Rb7Na7Cl6O4 (P63/m) by ML-r2SCAN+rVV10 (remark: without LO-TO splitting) => highest Γ-point phonon frequency 439 cm^-1
monoclinic magnesium nickel beryllium telluride MgNiBe₂Te₄ (Pc) by ML-r2SCAN meta-GGA => shear modulus 23.3 GPa
amorphous Na51Sn29Ti13S7 oxide by ML-r2SCAN+rVV10 (remark: a learned potential made the glass) => volumetric mass density 4.17 g/cc
orthorhombic cesium gold titanium sulfide Cs₂Au₂TiS₄ (Fddd) by ML-r2SCAN+rVV10 (remark: without LO-TO splitting) => highest Γ-point phonon frequency 433 cm^-1
ScSb2AsO6 (Pbca), (111) surface by ML-r2SCAN+rVV10 => E_vac − E_VBM 5.72 eV
orthorhombic MgZrO₃ (magnesium zirconate) (Pnma) by ML-PBEsol+U (remark: without LO-TO splitting) => highest Γ-point phonon frequency 739 cm^-1
La₀.₈Sc₀.₂O₁.₅–Si interface by ML-r2SCAN with hybrid band edges (remark: a learned potential made the glass; this method failed a lab check) => conduction band offset (La₀.₈Sc₀.₂O₁.₅ minus Si) 1.83 eV
film of ZrGa₂ on AlGaN₂(000-1) by ML-r2SCAN with HSE06 band edges (remark: this method failed a lab check) => Schottky barrier to the conduction band 1.74 eV